Compound & Theory & Remark & Conduction band offset (Si$_{0.7}$Ge$_{0.3}$O$_2$ relative to InGaP$_2$) [eV] \\
\hline
a-Si$_{0.7}$Ge$_{0.3}$O$_2$/InGaP$_2$ insulator-semiconductor interface & ML-r²SCAN with hybrid band edges & a learned potential made the glass; this method failed a lab check & 2.8 \\